Machine-learning estimates for possibly hypothetical materials (not first-principles results).

Compound, Space group, Method, Energy separation ΔE to the next valence band [eV]
AlCoGd3S7, P63, ML-r2SCAN meta-GGA, 0.025